# ML estimates for known or invented materials (not simulated directly)

With ML-r2SCAN meta-GGA, we obtain for La5MgGa4 [P4/mmm] a universal anisotropy index A^U of 1.48. With ML-r2SCAN shifted to the HSE06 gap, we obtain for Pb2SrBa6F18 [Immm] a direct-transition absorption onset at α = 10 × 10⁴ cm⁻¹ of 6.98 eV.